Surrogate-model predictions

Calculations on B on Sc's site next to Se on O's site in bixbyite Sc2O3 with estimated HSE06 (remark: shallow levels aren't counted) yield a (+4/+2) level measured from the valence band maximum of 1.04 eV.